ML estimates for real and hypothetical materials (not calculations)

La2Ni4GaP3 (space group P-4m2); ML-r²SCAN; bulk modulus 135 GPa
MnCoGe2 (space group P63/mmc); ML-r²SCAN; bulk modulus 120 GPa
Ca2CuSi3 (space group Fmmm, no. 69); ML-r²SCAN; bulk modulus 75 GPa
LaAsO4 (space group P21/c); ML-r²SCAN; bulk modulus 104 GPa
MgHg3Se3S (space group Amm2, no. 38); ML-r2SCAN+rVV10; bulk modulus 52 GPa
FeRh2Ga4 (space group I4/mmm, no. 139); ML-r²SCAN; bulk modulus 150 GPa
CeW6Se8 (space group R-3); ML-r²SCAN; bulk modulus 81 GPa
C6H8Li2Si4 (space group P-1); ML-r2SCAN+rVV10; bulk modulus 27 GPa